Machine-learning estimates, not calculations

cubic YSe (100) on top of cubic YZn (100) / ML-r2SCAN+rVV10 / work of interfacial separation 1.3 J m-2
P-6m2 WC(10-11) on Fm-3m Na2S(110) / ML-r2SCAN+rVV10 (remark: this method failed a lab check: work of separation) / work of interfacial separation 1.1 J m-2
trigonal Co2AlSi2 (11-20) on top of hexagonal Nb2GaC (0001) / ML-r2SCAN+rVV10 / work of interfacial separation 4.5 J m-2
hexagonal BN (0001) on top of rhombohedral CaCN2 (11-20) / ML-r2SCAN+rVV10 / work of interfacial separation 0.4 J m-2
monoclinic InGa3N4 (010) [wurtzite (11-20)] on top of hexagonal MgMoN2 (10-10) / ML-r2SCAN+rVV10 / work of interfacial separation 1.5 J m-2
cubic Li (100) on top of orthorhombic ScAlN2 (110) [wurtzite (10-10)] / ML-r2SCAN+rVV10 (remark: this method failed a lab check: work of separation) / work of interfacial separation 1.4 J m-2
Ca(001) on MoB(112) (α-MoB structure) / ML-r2SCAN+rVV10 (remark: this method has passed no lab check, and failed one on pairs that react) / work of separation (WoS) 2.4 J m-2
hexagonal ZrB2 (0001) on top of cubic YbIn (111) / ML-r2SCAN+rVV10 / work of interfacial separation 3.6 J m-2
In(101) on V2C(110) (ζ-Fe2N structure) / ML-r2SCAN+rVV10 (remark: this method has passed no lab check, and failed one on pairs that react) / work of separation (WoS) 2.6 J m-2
cubic LaBi (100) on top of cubic Ag2O (110) / ML-r2SCAN+rVV10 (remark: this method failed a lab check: work of separation) / work of interfacial separation 1.8 J m-2
tetragonal Sn (100) on top of monoclinic Ni3Sn4 (001) / ML-r2SCAN+rVV10 / work of interfacial separation 1.4 J m-2
Co (0001) bonded to Ti-terminated Ti5Si3 (10−11) / ML-r2SCAN+rVV10 (remark: this method has passed no lab check, and failed one on pairs that react) / work of separation (WoS) 4.1 J m-2
tetragonal HfH2 (101) on top of cubic BaSnO3 (110) / ML-r2SCAN+rVV10 (remark: this method failed a lab check: work of separation) / work of interfacial separation 2.7 J m-2
cubic Li (111) on top of tetragonal V3S (110) / ML-r2SCAN+rVV10 / work of interfacial separation 1.7 J m-2
orthorhombic Ir2Si (100) on top of cubic YAg (110) / ML-r2SCAN+rVV10 / work of interfacial separation 4.1 J m-2
rhombohedral Sb (0001) on top of cubic GaP (111)B / ML-r2SCAN+rVV10 (remark: this method failed a lab check: work of separation) / work of interfacial separation 0.6 J m-2
cubic In2O3 (100) on top of rhombohedral BaTiF6 (10-10) / ML-r2SCAN+rVV10 / work of interfacial separation 1 J m-2
cubic LaRu2 (111) on top of hexagonal ThNi2 (10-11) / ML-r2SCAN+rVV10 / work of interfacial separation 2.7 J m-2
cubic Cu (100) on top of hexagonal PbI2 (0001) [4H polytype] / ML-r2SCAN+rVV10 (remark: this method failed a lab check: work of separation) / work of interfacial separation 0.4 J m-2
cubic Pt (111) on top of orthorhombic BaZnF4 (110) / ML-r2SCAN+rVV10 (remark: this method failed a lab check: work of separation) / work of interfacial separation 0.6 J m-2
hexagonal MoP (10-10) on top of cubic ZnS (110) / ML-r2SCAN+rVV10 (remark: this method failed a lab check: work of separation) / work of interfacial separation 0.7 J m-2
cubic TmMg (100) on top of hexagonal Ta2GaC (0001) / ML-r2SCAN+rVV10 / work of interfacial separation 3.4 J m-2
tetragonal MnIr (112) on top of rhombohedral Al6Ge5 (10-11) / ML-r2SCAN+rVV10 (remark: this method failed a lab check: work of separation) / work of interfacial separation 3.3 J m-2
cubic LaZn (100) on top of orthorhombic CsS (010) / ML-r2SCAN+rVV10 (remark: this method failed a lab check: work of separation) / work of interfacial separation 1.5 J m-2
Pnma Ir2Si(010) on P63/mmc Mg(0001) / ML-r2SCAN+rVV10 / work of interfacial separation 3.3 J m-2
R-3c LaAlO3(10-14) on P31c Si3N4(10-10) / ML-r2SCAN+rVV10 / work of interfacial separation 3 J m-2
hexagonal Lu (10-10) on top of cubic CaS (100) / ML-r2SCAN+rVV10 (remark: this method failed a lab check: work of separation) / work of interfacial separation 1 J m-2
orthorhombic YGe3 (010) on top of tetragonal Ta2Ni (211) / ML-r2SCAN+rVV10 / work of interfacial separation 4.1 J m-2
tetragonal Pd4S (110) on top of tetragonal W2B (001) / ML-r2SCAN+rVV10 / work of interfacial separation 4.8 J m-2
cubic Ta (110) on top of tetragonal ZrSiSe (001) / ML-r2SCAN+rVV10 / work of interfacial separation 2.1 J m-2
Fm-3m GdSb(100) on Pm-3n V3Ge(100) / ML-r2SCAN+rVV10 / work of interfacial separation 2.4 J m-2
hexagonal Ti5Si3 (10-10) on top of cubic TiNiSn (110) / ML-r2SCAN+rVV10 (remark: this method failed a lab check: work of separation) / work of interfacial separation 3.8 J m-2